Estimated by a model fitted to DFT

When orthorhombic Sr$_3$As$_4$ (110)/cubic InAs (100) is calculated with surrogate r2SCAN+rVV10, the work of separation (WoS) is 1.28 J m⁻².
We ran surrogate r2SCAN+rVV10 on tetragonal Sn (101)/tetragonal YPO$_4$ (100) (remark: this method failed a lab check: work of separation) and found that its work of separation (WoS) is 0.46 J m⁻².
We ran surrogate r2SCAN+rVV10 on hexagonal ScB$_2$ (0001)/cubic YH$_2$ (111) and found that its work of separation (WoS) is 3.42 J m⁻².
When P6/mmm MgB2(10-11) on P-4m2 InGaSb2(100) [zincblende (110)] is calculated with surrogate r2SCAN+rVV10 (remark: this method failed a lab check: work of separation), the work of separation (WoS) is 1.23 J m⁻².
We ran surrogate r2SCAN+rVV10 on Cmcm Nb2B3(111) on P6/mmm AlB2(10-12) and found that its work of separation (WoS) is 2.78 J m⁻².
We ran surrogate r2SCAN+rVV10 on CoAl (110)/KCl (110) (remark: this method failed a lab check: a work of adhesion's change between two substrates) and found that its interfacial cleavage energy is 0.38 J m⁻².
We ran surrogate r2SCAN+rVV10 on rhombohedral RbSmS$_2$ (0001)/cubic CaSe (100) and found that its work of separation (WoS) is 0.18 J m⁻².
When cubic FeRh (100)/tetragonal MgGeAs$_2$ (110) is calculated with surrogate r2SCAN+rVV10 (remark: this method failed a lab check: work of separation), the work of separation (WoS) is 2.48 J m⁻².